{"formula": "Ba₁₄IrS₃N₄", "sg": "Cmmm", "case": "(201) surface", "xc": "ML-r2SCAN", "E_surf [J/m^2]": 0.3}
{"formula": "Cu₄Te₃Se", "sg": "Pmn2₁", "case": "(012) surface", "xc": "ML-r2SCAN+rVV10", "E_surf [J/m^2]": 0.5}
{"formula": "RbK3Pt2As2", "sg": "Pm", "case": "(011) surface", "xc": "ML-r2SCAN", "E_surf [J/m^2]": 0.3}
{"formula": "Sr₃CuMg₂", "sg": "C2/m", "case": "(201) surface", "xc": "ML-r2SCAN", "E_surf [J/m^2]": 0.4}
{"formula": "ScZn₃Al₂", "sg": "P6₃/mmc", "case": "(11-20) surface", "xc": "ML-r2SCAN", "E_surf [J/m^2]": 1.1}
{"formula": "NaTl2InCl6", "sg": "P21/c", "case": "(11-1) surface", "xc": "ML-r2SCAN", "E_surf [J/m^2]": 0.2}
{"formula": "Ta₃BrCl₆O₃F₂", "sg": "Cm", "case": "(40-1) surface", "xc": "ML-r2SCAN+rVV10", "E_surf [J/m^2]": 0.2}
{"formula": "Ag3TaSe4", "sg": "P-43m", "case": "(100) surface", "xc": "ML-r2SCAN+rVV10", "E_surf [J/m^2]": 0.4}
{"formula": "Ca₂₃CrSr₄O₃₂", "sg": "P2/m", "case": "(100) surface", "xc": "ML-r2SCAN", "E_surf [J/m^2]": 0.7}
{"formula": "CoNi2Ga3", "sg": "P4/mmm", "case": "(110) surface", "xc": "ML-r2SCAN", "E_surf [J/m^2]": 1.3}
{"formula": "CsLiMnO₂", "sg": "I-4m2", "case": "(001) surface", "xc": "ML-r2SCAN", "E_surf [J/m^2]": 0.3}
{"formula": "PaZr2O2N3", "sg": "Cmcm", "case": "(041) surface", "xc": "ML-r2SCAN", "E_surf [J/m^2]": 1.2}